ML estimates (not simulated directly)

## SbAsO₄(001) slab [P2₁/m]
ML-r2SCAN+rVV10 results
ionization potential: 6.7 eV

## RaZr₂O₅(110) slab [C2/m]
ML-r2SCAN+rVV10 results
ionization potential: 5.1 eV

## SnF₄(001) slab [I4/mmm]
ML-r2SCAN+rVV10 results
ionization potential: 10.3 eV

## AlCrN₃(11-20) slab [R3c]
ML-DFT (PBEsol) results
ionization potential: 5.8 eV

## Al₂SnS₄(211) slab [I422]
ML-r2SCAN meta-GGA results
ionization potential: 6.0 eV

## BaSr₂Br₆(0001) slab [P-31m]
ML-r2SCAN meta-GGA results
ionization potential: 7.8 eV

## LiInBr₄(011) slab [P2₁/c]
ML-r2SCAN+rVV10 results
ionization potential: 7.5 eV

## SrCaMnS₃(001) slab [Pnma]
ML-r2SCAN meta-GGA results
ionization potential: 4.1 eV

## Ca₄Zn₃CdGa₄As₈(100) slab [Cm]
ML-r2SCAN+rVV10 results
ionization potential: 3.9 eV

## Cu₃SbS₃(100) slab [P2₁3]
ML-r2SCAN+rVV10 results
ionization potential: 5.2 eV

## Tl₂MoSe₄(13-5) slab [C2]
ML-r2SCAN+rVV10 results
ionization potential: 5.4 eV

## Na2NiOsO4 [Pbcm], (010) surface
ML-r2SCAN+U results
ionization potential: 2.8 eV

## CaMnPdO₄(001) slab [P1]
ML-r2SCAN+U+rVV10 results
ionization potential: 4.8 eV

## Cs₃Rb₂Au₅(41-50) slab [R-3m]
ML-r2SCAN meta-GGA results
ionization potential: 3.5 eV

## MnC₂O₄(100) slab [P2₁/c]
ML-r2SCAN+U results
ionization potential: 6.7 eV

## Cs₂AgF₈(010) slab [C2/m]
ML-r2SCAN meta-GGA results
ionization potential: 7.7 eV